Machine-learning estimates, not calculations

{"formula": "I4/mmm TaNi2(112) on Pmc21 ScAlN2(010) [wurtzite (10-10)]", "xc": "ML-r2SCAN+rVV10", "remark": "this method failed a lab check: work of separation", "work of separation [J/m²]": 2.5}
{"formula": "tetragonal SrGa4(112) on cubic Na(110)", "xc": "ML-r2SCAN+rVV10", "work of separation [J/m²]": 0.9}
{"formula": "orthorhombic Sc2S3(001) on tetragonal InGaAs2(100) [zincblende (110)]", "xc": "ML-r2SCAN+rVV10", "work of separation [J/m²]": 0.5}
{"formula": "Pb(111) on ZnTiO3(10−14) (ilmenite structure)", "xc": "ML-r2SCAN+rVV10", "remark": "this method failed a lab check: a work of adhesion's change between two substrates", "work of separation [J/m²]": 0.5}
{"formula": "cubic PdSb2(100) on tetragonal Na4OI2(001)", "xc": "ML-r2SCAN+rVV10", "remark": "this method failed a lab check: work of separation", "work of separation [J/m²]": 0.3}
{"formula": "hexagonal CdBr2(0001) [4H polytype] on cubic HfO2(111)", "xc": "ML-r2SCAN+rVV10", "work of separation [J/m²]": 0.2}
{"formula": "cubic Nb3Sn(100) on hexagonal MoP(10-10)", "xc": "ML-r2SCAN+rVV10", "work of separation [J/m²]": 3.4}
{"formula": "tetragonal MnIr(112) on tetragonal CuAu(110)", "xc": "ML-r2SCAN+rVV10", "work of separation [J/m²]": 3.3}